Estimates, from a fitted model

# ML-estimated lattice parameter a [ångströms]
ErP₁₂Ru₄ (#204): 8.1
KScTe₂ (#166): 4.27
Zn₂Ta₂O₇ (#227): 10.0
HfInIr (#129): 7.4
Sr₂CuTe₀.₈₅W₀.₁₅O₆ (#87): 5.43
Nd₃AlBaS₇ (#173): 9.8
SrAuSi (#198): 5.78
LaZn₂Sn (#225): 5.31